{"formula": "Ta2VRh", "sg": "#40", "xc": "ML-r²SCAN", "density [g/cm3]": 13.7}